Calculated results with some random noise added

The 1NN complex of F substituting for O with Ti on the Zr sublattice in m-ZrO2 was studied in approximate HSE06, where its +1/0 thermodynamic level (from VBM) equals 3.38 eV. Ti on the Hf site next to a vacancy on the O site in HfO2 [Pca21] was studied in approximate HSE06, where its -1/-2 level, VBM-referenced equals 4.63 eV. B substituting for C next to Si on the C site in 4H-SiC was studied in approximate HSE06, where its transition level above valence band (0/-1) equals 1.27 eV. Substitutional N on the O sublattice next to Si in place of one In atom in bixbyite In2O3 was studied in approximate HSE06 (remark: N_O–Si_In(+5) has rearranged away from the named sites; N_O–Si_In(+5) may not be converged; the host may rearrange around N_O–Si_In(+5)), where its thermodynamic charge transition level (+5/+4) from the valence band equals 0.66 eV. The Ga monovacancy as a nearest neighbour of one Fe atom in place of a host Ga atom in wurtzite GaN was studied in approximate HSE06, where its thermodynamic +1/0 level above the valence band equals 0.81 eV. Within approximate HSE06, a complex of a Zr_Al substitution and a H interstitial in 2H-AlN (remark: at or just beyond a band edge in HSE06) is found to have a transition level for -1/-2 relative to the VBM of 5.57 eV.